{"formula": "Cr2S3", "sg": "No. 167", "case": "interstitial S diffusion, path: the easiest", "xc": "ML-r2SCAN on a learned potential's paths", "migration energy [eV]": 0.5}
{"formula": "Ga8Ho3InRu3", "sg": "No. 47", "xc": "ML-r²SCAN", "formation energy per atom [eV/atom]": -0.6}
{"formula": "CaSn0.75Ti0.25O3/SrTiO3 on Ca0.5Pb0.5Zr0.5Ge0.5O3(001)", "xc": "an ML model of a dielectric-dependent hybrid + spin-orbit coupling", "remark": "this method failed a lab check", "VBO (CaSn0.75Ti0.25O3 relative to SrTiO3) [eV]": -0.8}
{"formula": "Mg2ZnMoO6", "sg": "R3", "case": "(10-14) surface", "xc": "ML-GGA-PBEsol", "surface formation energy [J m-2]": 1.0}